MnAl₂Ge (space group #63) was studied in ML-r²SCAN, quasi-harmonic to first order, where its mean linear thermal expansion at 300 K by r2SCAN equals 17.6 10⁻⁶/K.

Within ML-r²SCAN, quasi-harmonic to first order, Ba₄AgZn₃ (space group #25) is found to have a mean linear thermal expansion at 300 K by r2SCAN of 19.8 10⁻⁶/K.

Ac₃CdAg₆Bi₇As (space group #160) was studied in ML-r²SCAN+rVV10, quasi-harmonic to first order, where its mean linear thermal expansion at 300 K by r2SCAN equals 14.9 10⁻⁶/K.

Within ML-DFT-r2SCAN, LaTa₂NbN₆ (space group #62) is found to have a mean linear thermal expansion at 300 K of 8.5 ppm/K.

cadmium germanium arsenide (space group #122) was studied in ML-r²SCAN+rVV10, quasi-harmonic to first order, where its mean linear thermal expansion at 300 K by r2SCAN equals 6.0 10⁻⁶/K.

Within ML-r²SCAN, quasi-harmonic to first order, Ca₂YPtO₆ (space group #14) is found to have a mean linear thermal expansion at 300 K by r2SCAN of 8.1 10⁻⁶/K.

Within ML-r²SCAN+rVV10, MoW2S6 (space group R3m) is found to have a mean linear thermal expansion at 300 K of 6.8 ppm/K.

calcium peroxide (space group #205) was studied in ML-DFT-r2SCAN, where its mean linear thermal expansion at 300 K equals 10.3 ppm/K.

Within ML-DFT-r2SCAN, PoPt2O3 (space group Pm-3m) is found to have a mean linear thermal expansion at 300 K of 6.6 ppm/K.

K₂BeGaSiP (space group #67) was studied in ML-r²SCAN, quasi-harmonic to first order, where its mean linear thermal expansion at 300 K by r2SCAN equals 19.5 10⁻⁶/K.

Al₁₄GaSbO₂₄ (space group #214) was studied in ML-DFT-r2SCAN, where its mean linear thermal expansion at 300 K equals 6.3 ppm/K.

Within ML-r²SCAN, quasi-harmonic to first order, Sc₂Ti₁₈Sn₇PN₃ (space group #99) is found to have a mean linear thermal expansion at 300 K by r2SCAN of 8.7 10⁻⁶/K.

Li₂₀Al₇BTe₂₄ (space group #160) was studied in ML-r²SCAN+rVV10, quasi-harmonic to first order, where its mean linear thermal expansion at 300 K by r2SCAN equals 13.5 10⁻⁶/K.

Within ML-DFT-r2SCAN, Sn8SbAs7 (space group F-43m) is found to have a mean linear thermal expansion at 300 K of 6.2 ppm/K.

MnCoGe₄ (space group #140) was studied in ML-r²SCAN, quasi-harmonic to first order, where its mean linear thermal expansion at 300 K by r2SCAN equals 17.4 10⁻⁶/K.

Within ML-DFT-r2SCAN, Nb₃GaN₂ (space group #194) is found to have a mean linear thermal expansion at 300 K of 7.2 ppm/K.

LaAl (space group Pm-3m) was studied in ML-r²SCAN, quasi-harmonic to first order, where its mean linear thermal expansion at 300 K by r2SCAN equals 12.9 10⁻⁶/K.

Within ML-r²SCAN+U, CrFeTe8W2 (space group R-3c) is found to have a mean linear thermal expansion at 300 K of 12.0 ppm/K.

Within ML-r²SCAN, quasi-harmonic to first order, zinc molybdate (space group #2) is found to have a mean linear thermal expansion at 300 K by r2SCAN of 8.8 10⁻⁶/K.

Within ML-DFT-r2SCAN, Ca₃TiBi₂O₁₀ (space group #143) is found to have a mean linear thermal expansion at 300 K of 8.9 ppm/K.

SnRuP (space group #189) was studied in ML-DFT-r2SCAN, where its mean linear thermal expansion at 300 K equals 9.7 ppm/K.

Within ML-r²SCAN, quasi-harmonic to first order, MgAlB (space group P-4m2) is found to have a mean linear thermal expansion at 300 K by r2SCAN of 12.8 10⁻⁶/K.

SrRh2O6 (space group P-31m) was studied in ML-r²SCAN, quasi-harmonic to first order, where its mean linear thermal expansion at 300 K by r2SCAN equals 6.4 10⁻⁶/K.

ZrMoP (space group P-62m) was studied in ML-DFT-r2SCAN, where its mean linear thermal expansion at 300 K equals 6.7 ppm/K.

Ti₂ZnSi₂IrPt₆ (space group #215) was studied in ML-r²SCAN, quasi-harmonic to first order, where its mean linear thermal expansion at 300 K by r2SCAN equals 9.2 10⁻⁶/K.

Within ML-r²SCAN, quasi-harmonic to first order, W₂Re₂Si₃ (space group #148) is found to have a mean linear thermal expansion at 300 K by r2SCAN of 5.5 10⁻⁶/K.

Within ML-r²SCAN, quasi-harmonic to first order, TmOs₂N₃ (space group #164) is found to have a mean linear thermal expansion at 300 K by r2SCAN of 6.1 10⁻⁶/K.

Ir2CoB2 (space group Immm) was studied in ML-DFT-r2SCAN, where its mean linear thermal expansion at 300 K equals 7.5 ppm/K.

Ca₂MoO₄ (space group #14) was studied in ML-r²SCAN, quasi-harmonic to first order, where its mean linear thermal expansion at 300 K by r2SCAN equals 8.9 10⁻⁶/K.

FeRh₄Al₃ (space group #164) was studied in ML-r²SCAN, quasi-harmonic to first order, where its mean linear thermal expansion at 300 K by r2SCAN equals 8.6 10⁻⁶/K.

BiYO₃ (space group #73) was studied in ML-DFT-r2SCAN, where its mean linear thermal expansion at 300 K equals 6.1 ppm/K.

Mn3FeGe3 (space group P-31m) was studied in ML-r²SCAN, quasi-harmonic to first order, where its mean linear thermal expansion at 300 K by r2SCAN equals 16.1 10⁻⁶/K.